Formula & Symmetry & Method & Splitting of the top two valence bands [eV] \\
\hline
C10H8CaO11Mg & P2/c & ML-r2SCAN+rVV10 & 0.00 \\